# Properties predicted by machine learning for real and hypothetical materials (not simulated directly)

With ML-r2SCAN shifted to the HSE06 gap, we obtain for ZnInGaS$_{4}$ [I4/mmm, no. 139] an E$_{onset}$ (direct absorption, α = 10/μm) of 3.78 eV.
Calculations on Zn$_{2}$Cu(BS$_{3}$)$_{2}$ [C2/m, no. 12] with ML-r2SCAN shifted to the HSE06 gap yield an E$_{onset}$ (direct absorption, α = 10/μm) of 1.38 eV.
With ML-r2SCAN+rVV10 shifted to the HSE06 gap, we obtain for N$_{7}$H$_{8}$O$_{5}$ [C2/c, no. 15] an E$_{onset}$ (direct absorption, α = 10/μm) of 3.65 eV.
Calculations on S$_{4}$N$_{4}$ [I$\bar{4}$2m, no. 121] with ML-r2SCAN shifted to the HSE06 gap yield an E$_{onset}$ (direct absorption, α = 10/μm) of 4.06 eV.
Calculations on Cs$_{14}$Ac$_{7}$Bi$_{7}$Se$_{29}$ [P2/m, no. 10] with ML-r2SCAN shifted to the HSE06 gap with spin–orbit coupling yield an E$_{onset}$ (direct absorption, α = 10/μm) of 2.14 eV.
With ML-r2SCAN+rVV10 shifted to the HSE06 gap, we obtain for CsK$_{5}$Rb$_{2}$Sb$_{3}$IBr$_{10}$ [C2/m, no. 12] an E$_{onset}$ (direct absorption, α = 10/μm) of 2.42 eV.
Calculations on Na$_{2}$LaReN$_{4}$ [I$\bar{4}$, no. 82] with ML-r2SCAN shifted to the HSE06 gap yield an E$_{onset}$ (direct absorption, α = 10/μm) of 3.57 eV.
With ML-r2SCAN+rVV10 shifted to the HSE06 gap, we obtain for C$_{12}$H$_{10}$Li$_{2}$N$_{4}$S$_{10}$ [P2$_{1}$/m, no. 11] an E$_{onset}$ (direct absorption, α = 10/μm) of 3.08 eV.
With ML-r2SCAN+U shifted to the HSE06 gap, we obtain for Ac$_{2}$MgOsO$_{8}$ [P$\bar{1}$, no. 2] an E$_{onset}$ (direct absorption, α = 10/μm) of 1.89 eV.
With ML-r2SCAN shifted to the HSE06 gap, we obtain for K$_{3}$ReO$_{4}$ [Pmn2$_{1}$, no. 31] an E$_{onset}$ (direct absorption, α = 10/μm) of 3.74 eV.
Calculations on C$_{8}$H$_{16}$RbF$_{6}$N$_{4}$S$_{4}$In [P2/c, no. 13] with ML-r2SCAN+rVV10 shifted to the HSE06 gap yield an E$_{onset}$ (direct absorption, α = 10/μm) of 5.36 eV.
With ML-r2SCAN shifted to the HSE06 gap, we obtain for CdAu$_{2}$O$_{4}$ [I4$_{1}$/a, no. 88] an E$_{onset}$ (direct absorption, α = 10/μm) of 3.52 eV.
With ML-r2SCAN shifted to the HSE06 gap, we obtain for Li3IrF6 [P21/c] an E$_{onset}$ (direct absorption, α = 10/μm) of 7.65 eV.
With ML-r2SCAN shifted to the HSE06 gap, we obtain for Ag$_{2}$MgGaF$_{7}$ [C2/c, no. 15] an E$_{onset}$ (direct absorption, α = 10/μm) of 7.03 eV.
Calculations on Cs$_{2}$Rb$_{5}$Au$_{3}$O$_{2}$ [I4/mmm, no. 139] with ML-r2SCAN shifted to the HSE06 gap yield an E$_{onset}$ (direct absorption, α = 10/μm) of 2.63 eV.
With ML-r2SCAN+U shifted to the HSE06 gap, we obtain for Cs$_{4}$SnTaO$_{6}$ [P3, no. 143] an E$_{onset}$ (direct absorption, α = 10/μm) of 3.82 eV.